Estimates for ideal, clean interfaces

Calculations on hexagonal NbN (10-10) grown on vacancy-ordered double perovskite Cs2ZrCl6 (100) with ML-predicted r2SCAN+rVV10 (remark: this method failed a lab check: work of separation) yield a work of separation of 0.22 J/m².
With ML-predicted r2SCAN+rVV10, we obtain for hexagonal LaZn5 (11-21) grown on tetragonal Zr9S2 (001) a work of separation of 2.8 J/m².
Calculations on Fm-3m Cu(100) on I4/mmm Y2BiO2(001) with ML-predicted r2SCAN+rVV10 yield a work of separation of 2.62 J/m².
With ML-predicted r2SCAN+rVV10, we obtain for Pm-3m ScPd3(111) on P6422 TaSi2(0001) a work of separation of 3.93 J/m².